ML estimates for real and hypothetical materials:

| compound | space group | system | functional | remark | result |
|---|---|---|---|---|---|
| orthorhombic SnS (100)/tetragonal MgSb$_2$O$_6$ (001) interface, lattice match 2 | - | - | ML-r2SCAN+rVV10 with HSE06 band edges | - | VBO (film relative to the substrate) 2.30 eV |
| tetragonal Nd$_2$Si$_2$O$_7$ | P4$_1$2$_1$2 | - | ML-r²SCAN | without LO-TO splitting | maximum zone-center phonon frequency (no LO-TO splitting) 1035 cm⁻¹ |
| a-La$_{0.47}$Ti$_{0.35}$Zr$_{0.18}$O$_{1.765}$ | - | - | ML-r2SCAN+rVV10 | a learned potential made the glass | ρ 5.43 g/cm³ |
| trigonal Co$_3$Ge$_2$C$_{12}$ | P312 | - | ML-r²SCAN | - | predicted band gap E$_g$ 0.00 eV |
| K3Rh2 | P42/mnm | - | ML-r²SCAN | - | resistivity ρ at 300 K 40.2 μΩ cm |
| Nd2US5 | Pnma, No. 62 | S_Nd center | ML-r2SCAN with HSE06 band edges | further charges may be stable; 4f levels left out | (0/-1) acceptor level above the valence band 0.67 eV |
| monoclinic BaO$_2$ | P2$_1$/c | O interstitial | ML-r2SCAN+rVV10 with HSE06 band edges | further charges may be stable | (+1/0) donor level above the valence band 0.63 eV |
| cubic Y$_2$NiGa$_8$ | Pm$\bar{3}$m | - | ML-r²SCAN | - | ΔH$_f$ -0.49 eV/atom |
| rhombohedral Al$_6$Se$_3$Te$_2$ | R$\bar{3}$m | neutral vacancy on the Se sublattice, Se-rich conditions | ML-r2SCAN+rVV10 | - | E$_{form}$ 3.51 eV |
| film of largely disordered TcZr on HfO$_2$, with 4.5 interfacial O atoms per nm² | - | - | ML-r²SCAN | a learned potential made the glass | work per unit area to separate the interface without relaxation 3.75 J/m2 |
| cubic CaOs$_4$Sb$_{12}$ | Im$\bar{3}$ | neutral vacancy on the Os sublattice, Os-rich conditions | ML-r²SCAN | - | E$_{form}$ 0.93 eV |
| orthorhombic YIrIn$_2$ | Cmcm | (001)-oriented surface | ML-r2SCAN+rVV10 | - | vacuum work function 4.18 eV |
| a-Ti$_{0.92}$Zr$_{0.08}$O$_2$ | - | - | ML-r2SCAN+rVV10 | a learned potential made the glass | formation energy per atom (E$_{form}$) -3.32 eV/atom |
| CaAu$_5$–InGaAs$_2$ (001) interface | - | - | ML-r²SCAN | - | interface energy per unit area 0.17 J/m2 |
| a-As$_{14}$Ge$_{27}$Si$_{42}$Ta$_{17}$ | - | - | ML-r²SCAN | a learned potential made the glass | ε$_s$ 18.3 |
| cubic MgO (100)/rhombohedral CaSnO$_3$ (0001) interface | - | - | ML-r2SCAN+rVV10 with HSE06 band edges | - | VBO (film relative to the substrate) 0.86 eV |